Machine-learning estimates

palladium pyrophosphate (Pd2P2O7) (C2/m, No. 12); ML-r²SCAN+U; hole mass: 5.0 m_e
As1 In5 P4 (I-4, No. 82); ML-r²SCAN+rVV10; hole mass: 0.49 m_e
Cl30 H6 K3 Na2 Nb3 Zn2 (P1, No. 1); ML-r²SCAN+rVV10; hole mass: 12.8 m_e
As3 Cs1 O12 Sn2 (R-3c, No. 167); an ML model of a calculation of effective masses (r²SCAN on HSE06's structure, without spin-orbit coupling); mean hole mass: 4.3 mₑ